# ML estimates for real and hypothetical materials (not first-principles results)

In2BaAs2O7 [Pmma] was studied in ML-r2SCAN, where its B_0 equals 73 GPa.
Within ML-PBEsol, Ca3AgPd7Pb3 [Pmmm] is found to have a B_0 of 89 GPa.
Hf9Li5N12 [Cmce] was studied in ML-PBEsol, where its B_0 equals 209 GPa.
LaGeSbS6 [P312] was studied in ML-r²SCAN+rVV10, where its B_0 equals 56 GPa.
Co14Ni [P42/mnm] was studied in ML-r2SCAN, where its B_0 equals 211 GPa.
Within ML-r²SCAN+rVV10, BaSb2F12 [P-1] is found to have a B_0 of 29.6 GPa.
Ba2MgAsO6 [Fm-3m] was studied in ML-r2SCAN, where its B_0 equals 128 GPa.
VRh2Ge [Fm-3m] was studied in ML-r2SCAN, where its B_0 equals 223 GPa.